Machine-learning estimates for possibly hypothetical materials (not first-principles results):

ML-r2SCAN meta-GGA run on ScGaWS₆ (P-31c) finished: conduction-band effective mass = 0.53 m_0
ML-r2SCAN meta-GGA run on Zn₆Zr₉N₁₆ (001) surface (I-42m) finished: γ_surf = 1.40 J/m^2
ML-r²SCAN0 run on Rb₂PbF₆ (P-3m1) (remark: without LO-TO splitting) finished: top zone-centre optical mode = 536 cm⁻¹
ML-r2SCAN meta-GGA run on Ba₂PdGa (R3m) finished: rigidity modulus = 3.87 GPa
ML-r²SCAN+rVV10 run on amorphous Se₈₆As₉Ge₅ (remark: a learned potential made the glass) finished: per-atom formation energy = 0.02 eV/atom
ML-r2SCAN meta-GGA run on Ga₅O₈ (C2/m) finished: bulk modulus = 163 GPa
ML-r2SCAN meta-GGA run on MgPtNpO₆ (P-31c) finished: formation enthalpy = -2.18 eV/atom
ML-r2SCAN meta-GGA run on monazite-type ThSiO₄ (110) surface finished: valence band maximum below the vacuum level = 7.25 eV